NiAgAl₂ [Fm3̄m, cubic] by ML-r2SCAN → room-temperature resistivity 6.1 μΩ·cm
Li(100) [Im3̄m]/La₂Zr₂O₇(110) [Fd3̄m] stack by ML-r2SCAN+rVV10 with HSE06 band edges (remark: this method failed a lab check) → Schottky barrier to the conduction band 0.92 eV
SrIn₂S₂ [Cmcm, orthorhombic] by ML-r2SCAN+rVV10 → ħω_p 1.32 eV
Sc₃In₅Se₁₂(2 0 1̄) slab [P1̄, triclinic] by ML-r2SCAN → surface energy 0.27 J m⁻²
GeNbS₂ [P6₃/mmc, hexagonal] by ML-PBEsol+SOC → room-temperature resistivity 37.9 μΩ·cm
a-Si₀.₇₂Ta₀.₂₈OxNy (N/(N+O) = 0.28) by ML-HSE06 (remark: a learned potential made the glass) → estimated E_gap (incl. tail states) 3.39 eV
WReCo₂ [P6̄m2, hexagonal] by ML-r2SCAN → estimated band gap Eg 0.00 eV
NbW₇(1 1 3) slab [P4/mmm, tetragonal] by ML-r2SCAN+rVV10 → surface energy 3.75 J m⁻²
Cu₂AsO₄ [P4₁22, tetragonal], at 300 K by ML-r2SCAN+U → κL (isotopically pure) 2.82 W/mK
Li₃GeSb₃Te₇ [P2₁2₁2₁, orthorhombic] by ML-HSE06+D3 → estimated band gap Eg 1.08 eV
β-Al₁.₂₅In₀.₅Ga₀.₂₅O₃/β-AlₓIn₁₋ₓGaO₃ (x = 0.75) heterostructure, pseudomorphic on β-Al₀.₇₅In₀.₅Ga₀.₇₅O₃(010) by an ML model of a dielectric-dependent hybrid+SOC (remark: this method failed a lab check) → conduction band discontinuity ΔEc (positive if higher in the second layer) 0.08 eV
IrCo [P6̄2m, hexagonal] by ML-r2SCAN → formation energy 0.06 eV atom⁻¹
a-Se₄₈Te₃₀Ge₂₂ by ML-r2SCAN+rVV10 (remark: a learned potential made the glass) → Young modulus 16.0 GPa
ordered GeSe₀.₂₅S₀.₇₅ [P1̄, triclinic], B on the Ge site by an ML model of the study of a defect (r2SCAN+rVV10, against HSE06's band edges) (remark: further charges may be stable) → E_form (mid-gap Fermi level, growth conditions favoring the defect) 1.74 eV
Ca₄Ag₂O₇ [P2₁/c, monoclinic] by ML-HSE06 → ion-clamped dielectric constant 5.05
amorphous Ti75Ge20Zr5 oxide by ML-r2SCAN (remark: a learned potential made the glass) → static k value 22.4
Zn₂InWAuS₇ [P1, triclinic] by ML-G0W0 with spin-orbit coupling → estimated band gap Eg 1.97 eV
Sc3Ga2 [C2/m], (10-1) surface by ML-r2SCAN → electron work function 3.53 eV
TiV₂(CH₃)₂O₆ [P1̄, triclinic] by ML-r2SCAN+U → valence-band hole effective mass 9.7 mₑ
La₄Ag₂O [I4/mmm, tetragonal] by ML-r2SCAN+rVV10 → elastic shear modulus 20.5 GPa
amorphous Y₂O₃-doped TiO₂ (19.8 mol% Y₂O₃) by ML-r2SCAN with HSE06's shift (remark: a learned potential made the glass; this method failed a lab check) → estimated optical band gap (Tauc) 4.24 eV
HfSe3 [P21/m], F on Se's site by ML-HSE06 (remark: further charges may be stable) → (0/-) charge transition level above the VBM 0.94 eV
Ba₆Au₃Sn(1 1 1) slab [P2₁/m, monoclinic] by ML-r2SCAN → electron work function 2.36 eV
amorphous HfO₂ covered by Sc₃Ti, with 2 O/nm² at the interface by ML-r2SCAN (remark: a learned potential made the glass) → work of separation W_sep without relaxation 4.31 J m⁻²
Si₁₋ₓGeₓ (x = 0.90625)/Si₁₋ₓGeₓ (x = 0.09375) heterostructure, pseudomorphic on Ge(110) by ML-HSE06+SOC (remark: this method failed a lab check) → conduction band discontinuity ΔEc (positive if higher in the second layer) -0.40 eV
InGaP₂ with an amorphous Y₂O₃ overlayer by ML-r2SCAN with hybrid band edges (remark: a learned potential made the glass; this method failed a lab check) → conduction band offset (insulator relative to the semiconductor) 1.57 eV
PbTiO₃/BaₓPb₁₋ₓHfO₃ (x = 0.5) heterostructure, pseudomorphic on PbSn₀.₅Ti₀.₅O₃(001) by an ML model of a dielectric-dependent hybrid+SOC (remark: this method failed a lab check) → conduction band discontinuity ΔEc (positive if higher in the second layer) 1.31 eV
PdAuSb₂ [P4̄2m, tetragonal] by ML-r2SCAN → bulk modulus B0 99 GPa
Na(110) on Al2O3(01−12) (corundum structure) by ML-r2SCAN+rVV10 (remark: this method failed a lab check) → separation work 0.76 J m⁻²
amorphous Al61Ga39 oxide by ML-r2SCAN+rVV10 (remark: a learned potential made the glass) → formation energy per atom (E_form) -2.73 eV atom⁻¹
Ta3WTe2S6 [Imm2], (010) surface by an ML model of the study of adsorption in HSE06 (starting from r2SCAN's structures) → adsorption energy E_ads of S at the HSE06 level 0.72 eV
Mg₂CdSe₃(0 1 0) slab [Cc, monoclinic], from the bulk band edges by ML-HSE06 → E_vac − E_VBM 6.77 eV